Estimated by a model fitted to DFT

anatase (titania), F_O-Mg_Ti associate by ML-estimated HSE06 => binding energy of the complex (F_O^{+1} + Mg_Ti^{+1} ⇌ (F_O–Mg_Ti)^{+2}, energy cost of separating the pair) 0.25 eV
4H-silicon carbide (space group P63mc), C_Si-Sn_C associate by ML-predicted HSE06 => binding energy of the complex (C_Si^{0} + Sn_C^{+1} ⇌ (C_Si–Sn_C)^{+1}, energy cost of separating the pair) 2.18 eV
alpha-quartz silicon dioxide (space group P3221), complex formed by the Na interstitial and the vanadium interstitial by estimated HSE06 => binding energy of the complex (n-type limit, E_F = E_c, energy cost of separating the pair) 0.23 eV
monoclinic hafnium dioxide, V_Hf-Cu_i associate by ML-predicted HSE06 => binding energy of the complex (E_F = E_v + E_g/2, energy cost of separating the pair) 3.96 eV
monoclinic HZO (space group Pc), P_Hf-V_Hf associate, ordered alloy phase by ML-estimated HSE06 => binding energy of the complex (P_Hf^{+1} + V_Hf^{-1} ⇌ (P_Hf–V_Hf)^{0}, energy cost of separating the pair) 0.99 eV
gallium(III) nitride, Mg_Ga-Ni_i associate by estimated HSE06 => binding energy of the complex (p-type limit, E_F = E_v, energy cost of separating the pair) 1.36 eV
monoclinic ZrO2 (space group P21/c), I on O's site next to Nb on Zr's site by ML-estimated HSE06 => binding energy of the complex (n-type limit, E_F = E_c, energy cost of separating the pair) 0.64 eV
zinc(II) oxide, N_O-O_i associate by ML-HSE06 => binding energy of the complex (N_O^{+3} + O_i^{+1} ⇌ (N_O–O_i)^{+4}, energy cost of separating the pair) 1.38 eV
α-aluminium oxide, W_Al-H_i associate by surrogate HSE06 => binding energy of the complex (neutral pair from neutral constituents, energy cost of separating the pair) 2.56 eV
rhombohedral lanthanum aluminum oxide (space group R-3c), Ag_Al-Sr_La associate by ML-HSE06 => binding energy of the complex (n-type limit, E_F = E_c, energy cost of separating the pair) -0.23 eV
beta-silicon nitride, C_N-Sn_Si associate by ML-estimated HSE06 => binding energy of the complex (neutral pair from neutral constituents, energy cost of separating the pair) 0.16 eV
rutile stannic oxide, W_Sn-V_Sn associate by estimated HSE06 => binding energy of the complex (W_Sn^{+1} + V_Sn^{-3} ⇌ (W_Sn–V_Sn)^{-2}, energy cost of separating the pair) 4.03 eV